Surrogate-model predictions

At the ML-estimated r2SCAN+rVV10 level, Cmcm BaPdS2(010) on Pnma Sr2Sn(100) shows a W_sep of 1.07 J m⁻².